Estimates, from a fitted model

Columns: ML-estimated energy gap [eV]; ML-estimated average volume per atom [Å³]
ZrS<sub>0.8</sub>O<sub>1.2</sub> = 3.60 14.61
KLa<sub>2</sub>Ag<sub>3</sub>Te<sub>5</sub> = 1.32 31.0
AlAgHg<sub>2</sub>Te<sub>4</sub> = 0.70 31.3
Cd<sub>0.19</sub>Ga<sub>0.81</sub>Sb<sub>0.8</sub>Te<sub>0.2</sub> = 0.79 29.3
AgO<sub>2</sub>Er = 3.57 15.92
YBi<sub>2</sub>FO<sub>4</sub> = 2.69 15.09
Cr<sub>2</sub>LiCuS<sub>4</sub> = 1.19 15.84
orthorhombic KHgSbSe<sub>3</sub> (#63) = 1.68 29.6
ZnSi<sub>0.25</sub>Sn<sub>0.75</sub>As<sub>2</sub> = 0.96 24.1
Cu<sub>2</sub>O<sub>8</sub>Rh<sub>2</sub>S = 1.72 11.40
In1.21Sb0.79Te0.3 = 0.18 32.9
AlZnInSe<sub>4</sub> = 2.53 25.4
Zr<sub>0.81</sub>Se<sub>1.8</sub>S<sub>0.2</sub> = 1.05 24.0
Na0.9Li0.1YTe4O10 = 3.90 16.14
NaV<sub>2</sub>As<sub>3</sub>O<sub>13</sub> = 2.46 12.95
NaScS2O6 = 5.65 13.82